Estimates for ideal, clean interfaces

the MAX-phase Ti2GaN (10-10)/MAX-phase Zr2InN (0001) interface was studied in ML-predicted r²SCAN+rVV10, where its work of separation equals 2.04 J m-2.